Approximate values: calculated results with some random noise added.

In the case of substitutional sulfur on the oxygen site paired with substitutional sulfur on the oxygen site in β-Ga2O3 (C2/m, no. 12), the complex binding energy (energy cost of separating the pair) for neutral defects from approximate hybrid DFT (HSE06) is about 0.15 eV.
The approximate hybrid DFT (HSE06) result for the complex binding energy (energy cost of separating the pair) for neutral defects of substitutional gallium on the tin site paired with substitutional tantalum on the tin site in rutile SnO2 (P4_2/mnm, no. 136) is about 3.04 eV.
The approximate hybrid DFT (HSE06) functional places the complex binding energy (energy cost of separating the pair) for neutral defects for substitutional lutetium on the hafnium site paired with substitutional tungsten on the hafnium site in monoclinic HfO2 (P2_1/c, no. 14) at 3.82 eV.
Turning to substitutional fluorine on the oxygen site paired with substitutional antimony on the germanium site in rutile GeO2 (P4_2/mnm, no. 136), the approximate hybrid DFT (HSE06) complex binding energy (energy cost of separating the pair) for neutral defects amounts to about -0.08 eV.
